# Properties predicted by machine learning for materials that may not exist (not calculations)

ML-r2SCAN shifted to the HSE06 gap predicts that PdDy2GeO6 (C2/c, No. 15) has a refractive index at 589 nm for light polarized along c of 2.15.

ML-r2SCAN+U shifted to the HSE06 gap predicts that FeO2 (iron dioxide) (Pbca, No. 61) has a refractive index at 589 nm for light polarized along c of 3.69.

ML-r2SCAN+rVV10 shifted to the HSE06 gap predicts that Fr2SnS2 (francium tin sulfide) (Immm, No. 71) has a refractive index at 589 nm for light polarized along c of 2.32.

ML-r2SCAN+rVV10 shifted to the HSE06 gap gives CaNi(OH)2Cl2 (P3m1) a refractive index at 589 nm for light polarized along c of 1.77.